Neural-network predictions for known or invented materials (not simulated directly)

ML-r²SCAN+rVV10 gives a neutral Lu vacancy in Rb2LiLuSb2 (Ibam) (Lu-rich) an E_f of 3.9 eV.
ML-r2SCAN meta-GGA gives the (131) surface plane of NbFe2Ir3 (Cmmm) a work function Φ of 4.8 eV.
ML-r²SCAN+rVV10 gives Al3Sc (111) on a NaTaO3 (120) (orthorhombic perovskite structure) substrate (remark: this method failed a lab check) a work of separation of 1.0 J m⁻².
ML-HSE06 + spin-orbit coupling gives the interface of ZnSe0.8125S0.1875 with Mg0.5625Zn0.4375S grown on GaAs(001) (remark: this method failed a lab check) a valence band offset (ZnS0.1875Se0.8125 relative to Zn0.4375Mg0.5625S) of 1.0 eV.